At the ML-r2SCAN meta-GGA level, Mg3InGa20Ru6 (space group P6/mmm) shows a Drude plasma energy ħΩ_p of 2.85 eV.
According to ML-r²SCAN+rVV10, Pm-3m KNiF<sub>3</sub>(100)/Pmc2<sub>1</sub> InBN<sub>2</sub>(110) [wurtzite (10-10)] (remark: this method failed a lab check) has a work of separation of 1.41 J/m^2.
According to ML-r²SCAN+rVV10, Fm-3m MgO(100)/R-3 MgPdF<sub>6</sub>(01-12) (remark: this method failed a lab check) has a work of separation of 0.74 J/m^2.
According to ML-r²SCAN+rVV10 with HSE06 band edges, Pbca ZnSb(100) on F-43m ScNiSb(110) has a valence band discontinuity ΔE<sub>v</sub> (positive if higher in ZnSb) of -0.23 eV.
According to ML-HSE06 on a learned potential's paths, Ag diffusion via vacancies in AgMgGaSe<sub>3</sub> (space group Cm) (ion charge: 1, path: the easiest) has an E<sub>mig</sub> of 0.57 eV.
According to ML-r²SCAN+rVV10, a-Se-Sb-Sn-Te (30 at.% Sb, 23 at.% Sn and 9 at.% Te, balance Se) (remark: a learned potential made the glass) has a mass density ρ<sub>m</sub> of 5.69 g/cc.
At the ML model of a dielectric-dependent hybrid + SOC level, the interface of β-Al<sub>x</sub>In<sub>1−x</sub>GaO<sub>3</sub> (x = 0.75) with β-AlGaO<sub>3</sub>, strained to β-Al<sub>0.5</sub>Ga<sub>1.5</sub>O<sub>3</sub> (−201) (remark: this method failed a lab check) shows a valence band discontinuity ΔE<sub>v</sub> (positive if higher in β-Al<sub>0.75</sub>In<sub>0.25</sub>GaO<sub>3</sub>) of 0.29 eV.
At the ML-r²SCAN with HSE06 band edges level, a N substitutional on O in ordered Ga<sub>1.75</sub>Al<sub>0.25</sub>O<sub>3</sub> (space group P-1) (in the growth that favours it most) (remark: further charges may be stable) shows a formation energy for E<sub>F</sub> in the middle of the band gap of 2.47 eV.
At the ML-r2SCAN meta-GGA level, triclinic C₈H₉CoNO₆ (space group P1̄, #2) shows a static dielectric constant κ of 4.89.
According to ML-r²SCAN+rVV10, 1L BiOBr on a TaSe<sub>2</sub> electrode has a W<sub>ad</sub> (unrelaxed) of 0.23 J/m^2.
At the ML-r²SCAN and r²SCAN+rVV10 level, RbPrGeSe<sub>4</sub> (space group P2<sub>1</sub>) shows an ε<sub>∞</sub> of 5.28.
At the ML-r2SCAN meta-GGA level, the PtSn/β-Ga<sub>2</sub>O<sub>3</sub>(-201) interface shows an areal energy density of the interface of 1.42 J/m^2.
At the ML-r2SCAN meta-GGA level, Hf<sub>3</sub>InO (space group Pm-3m) shows an elastic shear modulus of 39.0 GPa.
At the ML model of a learned potential level, amorphous titanium silicon yttrium oxide (Si/(Ti+Si+Y) = 0.34, Y/(Ti+Si+Y) = 0.29) shows a ρ<sub>mass</sub> of 3.89 g/cc.
According to ML-HSE06 hybrid DFT, Ba<sub>2</sub>GaSbS<sub>5</sub> (space group Pnma) has an estimated band-gap energy of 3.06 eV.
At the ML-r²SCAN on a learned potential's paths level, Ti hopping between interstitial positions in Tb<sub>3</sub>Ti<sub>3</sub>Ga<sub>8</sub>Pd<sub>6</sub> (space group Pmmm) (path: the easiest) shows an E<sub>mig</sub> of 0.89 eV.
According to ML-r2SCAN meta-GGA, MgZnTeSe (space group R3m) has an isotopically pure average lattice thermal conductivity at 300 K (r2SCAN, BTE) of 15.6 W/m·K.
According to ML-r2SCAN meta-GGA, La<sub>2</sub>Cu<sub>3</sub>AuAl<sub>4</sub>(111) surface (space group P-4m2) has a surface energy per unit area of 1.30 J/m^2.
According to ML-r2SCAN meta-GGA, Y<sub>9</sub>Hf<sub>10</sub>N<sub>20</sub> (space group P4/nmm) has a B<sub>0</sub> of 208 GPa.
At the ML-r2SCAN meta-GGA level, SrV2Se4 (space group Pm) shows a static dielectric constant κ of 20.6.
At the ML-r²SCAN+rVV10 level, Y<sub>6</sub>Si<sub>2</sub>BiTe<sub>3</sub> (space group C2/m) shows an elastic shear modulus of 42.8 GPa.
According to ML-r²SCAN+rVV10, monolayer HfSe2 on NbSe2 has a W<sub>ad</sub> (unrelaxed) of 0.26 J/m^2.
At the ML-r²SCAN with HSE06 band edges level, the LaCu<sub>2</sub>/Si(111) interface, with Er segregation (remark: this method failed a lab check; 4f levels left out) shows an n-type SBH of 0.30 eV.
According to ML-r²SCAN+rVV10, Rb3BSe3 (space group P21/m) has an elastic shear modulus of 7.2 GPa.
According to ML-r2SCAN meta-GGA, Ag<sub>2</sub>HfSiO<sub>5</sub> (space group Pm) (at 300 K) has a lattice thermal conductivity without isotope scattering of 1.55 W/m·K.
At the ML-r2SCAN meta-GGA level, amorphous Si84Sr16 oxide (remark: a learned potential made the glass) shows an estimated energy gap including band tails of 4.38 eV.
At the ML-r²SCAN+rVV10 level, Fm-3m BaF<sub>2</sub>(110)/Pm-3m SrTiO<sub>3</sub>(110) (remark: this method failed a lab check) shows a work of separation of 0.75 J/m^2.
At the ML model of a learned potential level, amorphous Al55Sb45 oxynitride with 12% N shows a ρ<sub>mass</sub> of 4.20 g/cc.
At the ML-r²SCAN+rVV10 level, amorphous hafnium silicon barium oxide (Si/(Hf+Si+Ba) = 0.3, Ba/(Hf+Si+Ba) = 0.15) (remark: a learned potential made the glass) shows a Young's modulus of elasticity of 92 GPa.
According to ML-HSE06 + SOC, the interface of GaAs<sub>1−x</sub>Sb<sub>x</sub> (x = 0.6875) with In<sub>x</sub>Ga<sub>1−x</sub>P (x = 0.875), strained to InAs (001) (remark: this method failed a lab check) has a conduction band discontinuity ΔE<sub>c</sub> (positive if higher in In<sub>0.875</sub>Ga<sub>0.125</sub>P) of -0.10 eV.
According to ML-r2SCAN meta-GGA, Ca<sub>2</sub>FeSb<sub>2</sub>As<sub>2</sub>O<sub>13</sub>(0001) surface (space group P-31m) has an E<sub>vac</sub> − E<sub>VBM</sub> of 3.15 eV.
According to ML-r2SCAN meta-GGA, the (201) surface of CsLu2O2(BO3) (space group Pbam) has an E<sub>vac</sub> − E<sub>VBM</sub> of 4.35 eV.